Within ML-DFT-r2SCAN, U2Ni12P7 (P-6) is found to have a plasma energy of 1.33 eV.
Sr6Ta6O17 (Immm) was studied in ML-DFT-r2SCAN, where its plasma energy equals 3.38 eV.
Within ML-DFT-r2SCAN, Ba3Si4PPd8Pt2 (Pmmn) is found to have a plasma energy of 3.17 eV.
Within ML-DFT-r2SCAN, LaTaZn3 (Cmcm) is found to have a plasma energy of 3.00 eV.
Within ML-DFT-r2SCAN, Y3Ti4 (R-3m) is found to have a plasma energy of 2.00 eV.
CaY3BIr3 (I-4m2) was studied in ML-DFT-r2SCAN, where its plasma energy equals 2.71 eV.
Within ML-DFT-r2SCAN, LuPdAl2 (Cmcm) is found to have a plasma energy of 4.41 eV.
AuVMn2 (P4/mmm) was studied in ML-DFT-r2SCAN, where its plasma energy equals 4.53 eV.
Within ML-DFT-r2SCAN, Pd6CuSb2 (C2/m) is found to have a plasma energy of 5.18 eV.
Cu3HgTe2 (R3) was studied in ML-r2SCAN+rVV10, where its plasma energy equals 2.75 eV.
Ta3VZn15Ni (P-3m1) was studied in ML-DFT-r2SCAN, where its plasma energy equals 2.88 eV.
LaCuC2 (Amm2) was studied in ML-DFT-r2SCAN, where its plasma energy equals 2.95 eV.